A fitted model's guesses for real and hypothetical materials (not simulated directly).

We ran ML-r2SCAN+rVV10 on amorphous In56Si44 oxide (remark: a learned potential made the glass) and found that its E is 87 GPa.
We ran ML-r2SCAN on Ge and Sb on each other's sites in Ge(SbO3)2 in P21/c (charge: 0) and found that its ΔE for site exchange of a nearby atom pair is 2.35 eV.
When orthorhombic NbMnNaO4 in Pnma, #62 is calculated with ML-r2SCAN+U, the shear modulus is 34.7 GPa.
We ran ML-r2SCAN+rVV10 on triclinic Lu4CdLi4Se5S4 in P-1, #2 and found that its estimated energy band gap is 2.21 eV.